These calculated values have been blurred a little, so none is exact

Compound	Symmetry	Case	Functional	Remark	Result
α-quartz SiO2	-	S_O-Sn_Si complex	approximate HSE06	S_O–Sn_Si(+3) may not be converged; S_O(+2) may not be converged; the host may rearrange around S_O(+2)	binding energy for S_O(+2) + Sn_Si(0) + h⁺ → S_O–Sn_Si(+3) 3 eV
zinc-blende CdTe	-	bromine atom occupying a tellurium site paired with a V_Cd vacancy	approximate HSE06	-	complex binding energy with E_F at mid-gap 1 eV
polar orthorhombic HfO2	-	Sr_Hf + V_Hf complex in charge state -6	approximate HSE06	-	rate-limiting migration barrier (along [0 0 1]) 2.78 eV
4H-silicon carbide	-	vanadium hopping between interstitial positions, q=0, unpaired electrons: 1	approximate r²SCAN	The lowest form's or the saddle's largest moves, in the smaller cell and then in HSE06, add up to over 0.8 Å, so HSE06's value is less sure	migration barrier (within the (0 0 1) plane) 2.55 eV
bulk 2H-WS2	-	interstitial Fe atom [+1], unpaired electrons: 3	approximate HSE06	-	energy barrier for diffusion (excluding formation) (within the (0 0 1) plane) 0.25 eV
MgO	Fm-3m	Ti hopping via vacancies, rock-salt, on Mg's site, paired with a vacancy of Mg, charge 0	approximate r2SCAN	-	hopping barrier for long-range diffusion (in all three dimensions) 2.73 eV
alpha-Al2O3	-	one Zn atom in place of a host Al atom and Zn on the Al sublattice side by side	approximate HSE06	-	energy released by the reaction Zn_Al(+1) + Zn_Al(+1) → Zn_Al–Zn_Al(+2) -0.26 eV
hexagonal La2O3	-	Al_La-F_O pair	approximate HSE06	-	binding energy of the 0 complex 0.6 eV